# Properties predicted by machine learning (not simulated directly)

ML-r2SCAN meta-GGA gives SrNbSbO6 [P-31c] (remark: without LO-TO splitting) a highest phonon wavenumber at q = 0 (without LO–TO splitting) of 712 1/cm.